Predictions of a model fitted to DFT for known or invented materials (not calculations).

compound  symmetry  functional  incompressibility [GPa]
Sr4MgRe2O12  R-3m  ML-r²SCAN  121